Rough figures, taken from calculations and perturbed at random

Si3N4 [P63/m], O migration by the interstitial mechanism, β-phase, charge 0
functional: approximate r2SCAN
migration barrier (along [0 0 1]): 0.81 eV

zinc-blende GaAs, Ga on As's site next to Sn on Ga's site
functional: approximate HSE06
remark: Ga_As–Sn_Ga(0) can rearrange into a lower defect
binding energy, neutral complex from neutral partners: 2.14 eV

α-quartz SiO2, nearest-neighbor pair of a Cu interstitial and Hf on the Si site
functional: approximate HSE06
pair binding energy at total charge +1: 0.79 eV

rock-salt MgO, first-neighbour pair formed by Na on the Mg sublattice and the N_O substitutional defect
functional: approximate HSE06
binding energy with pair and constituents neutral: 0.7 eV

α-quartz GeO2, Hf_Ge-N_O complex
functional: approximate HSE06
energy of the 0/-1 transition above the valence band top: 3.26 eV

ZnTe [F-43m], Be hopping via vacancies, zinc-blende, on Zn's site, paired with a vacancy of Zn, charge -2
functional: approximate HSE06
migration barrier (in all three dimensions): 1.74 eV

cubic Sc2O3 [Ia-3], Al_Sc substitutional defect directly beside the O vacancy
functional: approximate HSE06
binding energy when E_F lies at the host's own trapped hole's level: 0.3 eV

alpha-SnO [P4/nmm], gallium at a tin site next to substitutional potassium on the tin sublattice
functional: approximate HSE06
binding energy of the complex formed via Ga_Sn(+1) + K_Sn(-1) → Ga_Sn–K_Sn(0): 0.68 eV

rhombohedral LaAlO3 [R-3c], Ca at a site normally held by La next to a single Ca atom replacing La
functional: approximate HSE06
association energy for Ca_La(0) + Ca_La(0) → Ca_La–Ca_La(0): 0.15 eV

diamond-cubic Ge, As_Ge-P_Ge pair
functional: approximate HSE06
energy gain upon As_Ge(+1) + P_Ge(+1) + 2 e⁻ → As_Ge–P_Ge(0): 0.5 eV

InGaZnO4 [P2/m], hafnium on the indium site next to tin in place of one gallium atom, an ordered alloy
functional: approximate HSE06
remark: Hf_In–Sn_Ga(+2) can rearrange into a lower defect
binding energy for E_F pinned at mid-gap: -0.05 eV

Al2O3, Ar in interstitial configuration in the 0 charge state, corundum
functional: approximate r2SCAN
remark: The lowest form's or the saddle's largest moves, in the smaller cell and then in HSE06, add up to over 0.8 Å, so HSE06's value is less sure
migration barrier (within the (0 0 1) plane): 1.02 eV